1. bilayer of CdI2O6: ML-r2SCAN+rVV10 (remark: this method failed a lab check) work of separation 0.79 J/m²
2. bilayer of InOBr: ML-r2SCAN+rVV10 (remark: this method failed a lab check) work of separation 0.21 J/m²
3. bilayer of PdTeS: ML-r2SCAN+rVV10 (remark: this method failed a lab check) work of separation 0.55 J/m²
4. bilayer of AgCSO3F3: ML-r2SCAN+rVV10 (remark: this method failed a lab check) work of separation 0.15 J/m²
5. bilayer of Sb2Te2S: ML-r2SCAN+rVV10 (remark: this method failed a lab check) work of separation 0.31 J/m²
6. bilayer of Sb2Se3: ML-r2SCAN+rVV10 (remark: this method failed a lab check) work of separation 0.30 J/m²
7. bilayer of CuAlP2Se6: ML-r2SCAN+rVV10 (remark: this method failed a lab check) work of separation 0.27 J/m²
8. bilayer of Ti5As2S4: ML-r2SCAN+rVV10 (remark: this method failed a lab check) work of separation 0.40 J/m²
9. bilayer of YTe3: ML-r2SCAN+rVV10 (remark: this method failed a lab check) work of separation 0.38 J/m²
10. bilayer of NbTe2I2: ML-r2SCAN+rVV10 (remark: this method failed a lab check) work of separation 0.24 J/m²
11. bilayer of TcCl3: ML-r2SCAN+rVV10 (remark: this method failed a lab check) work of separation 0.23 J/m²
12. bilayer of NiGa2S4: ML-r2SCAN+rVV10 (remark: this method failed a lab check) work of separation 0.27 J/m²
13. bilayer of AlSe: ML-r2SCAN+rVV10 (remark: this method failed a lab check) work of separation 0.22 J/m²
14. bilayer of NiTl2S4: ML-r2SCAN+rVV10 (remark: this method failed a lab check) work of separation 0.38 J/m²
15. bilayer MnSe2: ML-r2SCAN+rVV10 (remark: this method failed a lab check) work of separation 0.32 J/m²
16. bilayer Mg3Sn2O5(OH)4 (space group 185): ML-r2SCAN+rVV10 (remark: this method failed a lab check) work of separation 0.48 J/m²
17. bilayer of MnLu2Te4: ML-r2SCAN+rVV10 (remark: this method failed a lab check) work of separation 0.29 J/m²
18. bilayer of Tl2Sn2O5(OH)4: ML-r2SCAN+rVV10 (remark: this method failed a lab check) work of separation 0.54 J/m²
19. bilayer of GeOI: ML-r2SCAN+rVV10 (remark: this method failed a lab check) work of separation 0.23 J/m²
20. bilayer of CrVS4: ML-r2SCAN+rVV10 (remark: this method failed a lab check) work of separation 0.36 J/m²
21. bilayer NiCl2O8: ML-r2SCAN+rVV10 (remark: this method failed a lab check) work of separation 0.19 J/m²
22. bilayer of CrCu2Se4: ML-r2SCAN+rVV10 (remark: this method failed a lab check) work of separation 0.35 J/m²
23. bilayer of Zr2AsTe2: ML-r2SCAN+rVV10 (remark: this method failed a lab check) work of separation 0.36 J/m²
24. bilayer TiSe2: ML-r2SCAN+rVV10 (remark: this method failed a lab check) work of separation 0.33 J/m²